Estimates, from a fitted model

# ML-estimated fundamental band gap [eV]; ML-estimated total thermal conductivity [W/(m K)]; ML-estimated Debye temperature [kelvin]; ML-estimated bulk modulus [gigapascals]
Ca3 Ir2 O16 Ru3 Sm2: 0.34, 2.69, 389, 156
Cu5N2O10: 2.58, 2.58, 316, 49.9
CsNa0.01Lu2Cu2.99Se5: 1.68, 0.92, 201, 45.8
Ni3 S6 Te1 (R3, rhombohedral): 0.70, 3.28, 338, 68
Al0.4Sb3In3.6As: 0.32, 3.35, 217, 51
Ca2.44Ce1.56Bi3: 0.23, 1.34, 184, 44.4
Zr0.96Hf0.04Se2: 1.11, 5.3, 218, 35.9
Sr3N2 (strontium nitride): 0.99, 2.41, 292, 61
Ir0.73Mo0.27S2: 1.49, 13.2, 374, 148
B6 H8 I2 N2 O9: 4.84, 2.12, 305, 22.7
Ba2 I1 O7 P1: 4.31, 1.33, 274, 53
Br2 Cl4 Cs2 Zr1: 4.05, 0.56, 145, 12.8
Mg1 Rb2 Sn3 Te8: 1.06, 0.475, 135, 15.4
As3 Nd1 Sn3: 0.25, 4.43, 235, 54
Mg0.99Zn0.01S: 5.44, 8.1, 543, 77
K4ZnN2: 1.46, 2.16, 251, 28.8